# Neural-network predictions for possibly hypothetical materials

According to ML-r2SCAN, FrTmO2 in C2 (remark: 4f levels left out) has a r²SCAN energy gap without spin-orbit interaction of 3.1 eV. According to ML-r2SCAN, K2LiHg6Bi3S12 in I-42m has a r²SCAN energy gap without spin-orbit interaction of 1.6 eV. At the ML-r2SCAN level, Sc3Ag4InS8 in R-3m shows a r²SCAN energy gap without spin-orbit interaction of 0.4 eV. At the ML-r2SCAN level, Sc$_{2}$Ti$_{2}$O$_{5}$Se$_{2}$ in I4/mmm, tetragonal shows a r²SCAN energy gap without spin-orbit interaction of 0.5 eV. According to ML-r2SCAN, Cs2Sn2S3 in C2/c has a r²SCAN energy gap without spin-orbit interaction of 1.9 eV. According to ML-r2SCAN, C14H13N5OCu in P-1 has a r²SCAN energy gap without spin-orbit interaction of 1.6 eV. According to ML-r2SCAN, BaSrCdSe$_{3}$ in Cmcm, orthorhombic has a r²SCAN energy gap without spin-orbit interaction of 2.3 eV. At the ML-r2SCAN level, YAsS$_{3}$O$_{12}$ in C2/c, monoclinic shows a r²SCAN energy gap without spin-orbit interaction of 4.8 eV. At the ML-r2SCAN level, Y$_{2}$(SO$_{4}$)(TeO$_{3}$)$_{2}$ in C2/c, monoclinic shows a r²SCAN energy gap without spin-orbit interaction of 4.5 eV. At the ML-r2SCAN level, UTeH$_{4}$C$_{4}$O$_{12}$ in Cc, monoclinic shows a r²SCAN energy gap without spin-orbit interaction of 1.9 eV. According to ML-r2SCAN, CuC$_{3}$N$_{3}$H$_{4}$Cl in P$\bar{1}$, triclinic has a r²SCAN energy gap without spin-orbit interaction of 2.3 eV. At the ML-r2SCAN level, CaAl$_{2}$Ge$_{2}$O$_{8}$ in P$\bar{1}$, triclinic shows a r²SCAN energy gap without spin-orbit interaction of 4.5 eV. At the ML-r2SCAN level, K$_{2}$Cr$_{4}$O$_{13}$ in Pm$\bar{3}$m, cubic shows a r²SCAN energy gap without spin-orbit interaction of 2.3 eV. At the ML-r2SCAN level, Ba2HoTaO6 in I4/m (remark: 4f levels left out) shows a r²SCAN energy gap without spin-orbit interaction of 4.1 eV. According to ML-r2SCAN, B14H13Bi3OS in P-1 has a r²SCAN energy gap without spin-orbit interaction of 2.2 eV. According to ML-r2SCAN, Sc$_{16}$H$_{28}$N$_{2}$NiO$_{10}$S$_{4}$ in P$\bar{1}$, triclinic has a r²SCAN energy gap without spin-orbit interaction of 1.3 eV. At the ML-r2SCAN level, Tb$_{2}$Ti$_{8}$Sb$_{12}$O$_{45}$ in P2$_{1}$3, cubic (remark: 4f levels left out) shows a r²SCAN energy gap without spin-orbit interaction of 1.8 eV. At the ML-r2SCAN level, CaAl2Si2O8 in P-3c1 shows a r²SCAN energy gap without spin-orbit interaction of 5.6 eV. According to ML-r2SCAN, Sc$_{3}$Cu$_{3}$P$_{4}$ in I$\bar{4}$3d, cubic has a r²SCAN energy gap without spin-orbit interaction of 0.5 eV. At the ML-r2SCAN level, TaH$_{6}$C$_{2}$O$_{2}$Cl$_{3}$ in P$\bar{1}$, triclinic shows a r²SCAN energy gap without spin-orbit interaction of 3.5 eV. According to ML-r2SCAN, Ba$_{5}$Ga$_{2}$Sb$_{6}$ in Pbam, orthorhombic has a r²SCAN energy gap without spin-orbit interaction of 0.2 eV. According to ML-r2SCAN, N12H10O2 in P21/c has a r²SCAN energy gap without spin-orbit interaction of 4.3 eV. According to ML-r2SCAN, Ge$_{2}$SiO$_{6}$ in C2/m, monoclinic has a r²SCAN energy gap without spin-orbit interaction of 4.2 eV. At the ML-r2SCAN level, CaAgPO4 in Cmcm shows a r²SCAN energy gap without spin-orbit interaction of 2.6 eV. According to ML-r2SCAN, H$_{2}$C$_{8}$Cl$_{2}$O$_{3}$ in P2$_{1}$, monoclinic has a r²SCAN energy gap without spin-orbit interaction of 2.8 eV. According to ML-r2SCAN, Sr$_{2}$HgSbP in Cmc2$_{1}$, orthorhombic has a r²SCAN energy gap without spin-orbit interaction of 0.3 eV. According to ML-r2SCAN, CaInAlSe$_{4}$ in Cmcm, orthorhombic has a r²SCAN energy gap without spin-orbit interaction of 1.2 eV. At the ML-r2SCAN level, BaLaSbO$_{5}$ in I4/mmm, tetragonal shows a r²SCAN energy gap without spin-orbit interaction of 3.2 eV. At the ML-r2SCAN level, BiIn2AlS6 in C2/c shows a r²SCAN energy gap without spin-orbit interaction of 1.9 eV. At the ML-r2SCAN level, CaAu2Cl8 in I422 shows a r²SCAN energy gap without spin-orbit interaction of 1.6 eV. At the ML-r2SCAN level, BeGa$_{2}$TeSe$_{3}$ in P1, triclinic shows a r²SCAN energy gap without spin-orbit interaction of 2.0 eV. At the ML-r2SCAN level, Ca2GaSiP in P1 shows a r²SCAN energy gap without spin-orbit interaction of 0.3 eV.